| Formula | Space group | Method | Result |
|---|---|---|---|
| monoclinic Li2TlUBr8 | C2/c | ML-r²SCAN+U | hole effective mass 6.3 m_e |
| CuZn(110) on PbO(001) (litharge structure) | - | ML-r²SCAN+rVV10 with HSE06 band edges | Schottky barrier to the conduction band 1.03 eV |